Surrogate-model predictions

Compound  Method  Remark  Work of separation W$_{sep}$ [J/m2]
Bi (01$\bar{1}$2)/HfSe$_2$ (0001) interface  ML-estimated r2SCAN+rVV10  this method failed a lab check: work of separation  0.3
Co$_2$Si (100)/ThTe (110) interface  ML-estimated r2SCAN+rVV10  -  3.59